To the reader: each result here is what a machine-learned model estimates the named functional would give, not a calculation or measurement. Some random noise has been added.

This section concerns a single Ti interstitial at the interface that Si(111) forms with Cd (remark: an idealized interface), whose segregation energy per atom (most stable interface position minus a position inside the semiconductor) in ML-estimated DFT-r2SCAN is about -0.7 eV.
According to ML-estimated DFT-r2SCAN, the energy of segregation (dopant at the optimal interface site minus dopant in the semiconductor) for a-HfSiO4 on Si(001) with one Ni atom in an interstitial position at the interface (remark: an idealized interface; a learned potential made the glass) equals -0.35 eV.
For the (Pt_C–W_i) defect complex in cubic diamond (C), the E_bind (neutral pair from neutral constituents, > 0 is attractive) expected from ML-estimated DFT-HSE06 is 4.22 eV.
The ML-estimated DFT-HSE06 value of the binding energy (neutral defects, energy cost of separating the pair) for a Mn interstitial complexed with As on the Ce site (Mn_i–As_Ce) in ceria (cerium(IV) oxide) (Fm-3m, no. 225) is 3.47 eV.
ML-estimated DFT-HSE06 puts the association energy (neutral pair from neutral constituents, energy cost of separating the pair) for an As_C-Na_Si pair in 3C-silicon carbide at about 2.7 eV.
In ML-estimated DFT-r2SCAN, the relaxed adhesion energy (work per area to split the interface, minimized over which surface keeps the impurity) associated with TiAl(101) on La2SiO5(-101) (X1 oxyorthosilicate structure) with B at a coverage of 0.85 ML trapped beneath the film (remark: not checked against measurements) is about 0.85 J/m².
In the ML-estimated DFT-HSE06 description of interstitial H next to interstitial Zn in monoclinic ZrO2 (P21/c), the E_bind for neutral pair from neutral constituents (isolated defects minus complex) is about 0.74 eV.
This section concerns the complex formed by substitutional fluorine on the oxygen site and substitutional gallium on the lanthanum site (F(O)–Ga(La)) in hexagonal La₂O₃, whose complex binding energy (neutral pair from neutral constituents, isolated defects minus complex) in ML-estimated DFT-HSE06 is 0.76 eV.
Within the ML-estimated DFT-HSE06 approximation, the binding energy (positive if bound) for neutral pair from neutral constituents for a bismuth–zirconium defect pair (Bi_C–Zr_i) in cubic diamond (C) takes the value 2.0 eV.
The table lists the ML-estimated DFT-r2SCAN interfacial work of separation for the interface between Cu(001) and N-terminated TaN(10-12) (tungsten carbide structure) containing 13.9 atoms/nm² of C (remark: not checked against measurements) as 1.72 J/m².
We consider the Li_i–Sc_W pair in 2H-WSe2 (P6_3/mmc), for which the ML-estimated DFT-HSE06 complex binding energy (isolated defects minus complex) for neutral pair from neutral constituents is 1.39 eV.
Property: pair binding energy (energy released on pairing) for neutral defects; system: Cu on B's site next to H on N's site in h-BN (P63/mmc); ML-estimated DFT-HSE06 value: 5.9 eV.
Modelling a complex of a substitutional nitrogen impurity and a substitutional gold impurity (NSi–AuSi) in silicon-I with ML-estimated DFT-HSE06, one finds that the complex binding energy (energy cost of separating the pair) for neutral defects is 2.1 eV.
Our ML-estimated DFT-r2SCAN estimate of the dopant segregation energy (best interface site relative to the semiconductor interior, negative if the interface is preferred) for the Sn-on-Si substitution sitting between the Rh film and the Si(001) surface (remark: an idealized interface) is -0.55 eV.
Based on ML-estimated r²SCAN+rVV10, the work of separation (relaxed separated slabs minus the joined interface, per unit area, with the impurity on its preferred side) for the RuAl(110)/IrO2(110) (rutile structure) interface after the addition of a sheet density of 6.7e14 H atoms per cm² (remark: this method has passed no lab check, and failed one on pairs that react) is estimated at 2.17 J/m².
With the ML-estimated DFT-r2SCAN functional, the energy of segregation (dopant at the optimal interface site minus dopant in the semiconductor) for the C_i defect in the interfacial region of ZrW2/Si(001) (remark: an idealized interface) works out to -2.5 eV.
